Properties predicted by machine learning

| crystal | method | remark | estimated Tauc band gap [eV] |
|---|---|---|---|
| amorphous Si70La19N11 oxynitride with 60% N | ML-r2SCAN with HSE06's shift | a learned potential made the glass; this method failed a lab check | 4.4 |
| melt-quenched amorphous silver-silicon-arsenic-selenium (11 at.% Ag, 5 at.% Si, 32 at.% As and 52 at.% Se) | ML-r2SCAN with HSE06's shift | a learned potential made the glass; this method failed a lab check | 1.2 |
| melt-quenched amorphous Ta-Hf-Y-La-O (cation ratio Ta:Hf:Y:La = 40:31:27:2) | ML-r2SCAN with HSE06's shift | a learned potential made the glass; this method failed a lab check | 5.0 |
| melt-quenched amorphous Sn-Ga-Al-Ta-O (cation ratio Sn:Ga:Al:Ta = 50:35:8:7) | ML-r2SCAN with HSE06's shift | a learned potential made the glass; this method failed a lab check | 3.0 |
| amorphous Al61Si34B5 oxynitride with 95% N | ML-r2SCAN with HSE06's shift | a learned potential made the glass; this method failed a lab check | 4.3 |
| amorphous Zn71Co21Al8 oxynitride with 20% N | ML-r2SCAN with HSE06's shift | a learned potential made the glass; this method failed a lab check | 2.5 |
| melt-quenched amorphous germanium-tellurium-sulfur (57 at.% Ge, 20 at.% Te and 23 at.% S) | ML-r2SCAN with HSE06's shift | a learned potential made the glass; this method failed a lab check | 0.4 |
| amorphous Ge29Se51Si20 | ML-r2SCAN with HSE06's shift | a learned potential made the glass; this method failed a lab check | 1.3 |
| amorphous Hf82Zr12Y6 oxide | ML-r2SCAN with HSE06's shift | a learned potential made the glass; this method failed a lab check | 5.4 |
| amorphous Si56B31Zr13 oxynitride with 66% N | ML-r2SCAN with HSE06's shift | a learned potential made the glass; this method failed a lab check | 3.7 |
| melt-quenched amorphous W/In-doped SnO2 (9 cation % W and 9 cation % In) | ML-r2SCAN with HSE06's shift | a learned potential made the glass; this method failed a lab check | 2.7 |
| melt-quenched amorphous Sr-doped ZrO2 (23 cation % Sr) | ML-r2SCAN with HSE06's shift | a learned potential made the glass; this method failed a lab check | 5.2 |